Approximate values from a learned model for materials that may not exist.

Formula	Space group	Case	Theory	Remark	Result
CuPd2Al	I4/mmm	(001) surface	ML-r2SCAN	-	work function φ 4.39 eV
monolayer PtSe2 on Sn(101)	-	-	ML-r2SCAN+rVV10 with HSE06 band edges	this method failed a lab check	electron injection barrier 0.73 eV
tetragonal CdIn5Ga2Ag3S13	I-42d, tetragonal	-	ML-DD-r2SCANH with spin-orbit coupling	-	predicted energy gap 2.33 eV
rhombohedral Ho2SiI2	R-3m, rhombohedral	(0001) slab	ML-r2SCAN+rVV10	4f levels left out	ionization energy 4.66 eV
hexagonal SbPo	P63/mmc, hexagonal	-	ML-r2SCAN+rVV10	-	predicted energy gap 0.00 eV
Cu	Fm-3m	dilute Hf solute	ML-r2SCAN	-	solution energy relative to the elemental solute 0.60 eV
Ti-terminated Ti2SnC(0001) (211 MAX structure)/TiAl(101) interface	-	-	ML-r2SCAN+rVV10	this method failed a lab check	ideal work of separation 4.07 J/m2
Al0.125Ga0.875As0.8125P0.1875/GaP, pseudomorphic on Al0.1875Ga0.8125Sb(001)	-	-	ML-HSE06 with spin–orbit coupling	this method failed a lab check	E_c(GaP) - E_c(Al0.125Ga0.875As0.8125P0.1875) -0.03 eV
Sr2PtS3	Immm	(001) surface	ML-r2SCAN	-	ionization energy 3.74 eV
orthorhombic Cu2GeTe3(010) deposited on rhombohedral Bi2Te2S(0001)	-	-	ML-r2SCAN+rVV10 with HSE06 band edges	this method failed a lab check	electron injection barrier -0.50 eV
NaLiRe2O8	I41/a	(213) surface	ML-RPBE	-	energy of adsorption of OH (GGA-RPBE) 2.30 eV
tetragonal Ba2Bi2SbTe2P	P4/n, tetragonal	-	ML-r2SCAN and r2SCAN+rVV10	-	total (electronic + ionic) dielectric constant 34.2